TeH3SBr3 (space group #14)
functional: ML-r2SCAN and r2SCAN+rVV10
ε(0): 11

calcium titanate (space group #148)
functional: ML-HSE06
ε(0): 20

NaCoIO6 (space group #149)
functional: ML-r2SCAN and HSE06
ε(0): 8

Pb4Zr3GeO12 (space group R3m)
functional: ML-HSE06
ε(0): 73

RaRh2O4 (space group #62)
functional: ML-r2SCAN
ε(0): 14

Ba5Sc8Mg4O21 (space group #87)
functional: ML-r2SCAN
ε(0): 21

Er2CdS4 (space group Fd-3m)
functional: ML-r2SCAN and r2SCAN+rVV10
ε(0): 13

Bi4MgTe7 (space group #164)
functional: ML-r2SCAN
ε(0): 63

CuCrAs2O7 (space group #114)
functional: ML-r2SCAN+U and HSE06
ε(0): 9

AgNbOF4 (space group #14)
functional: ML-r2SCAN
ε(0): 9

Ca5As4P4 (space group C2/m)
functional: ML-r2SCAN and r2SCAN+rVV10
ε(0): 15

zinc indium telluride (space group #82)
functional: ML-r2SCAN+rVV10
ε(0): 12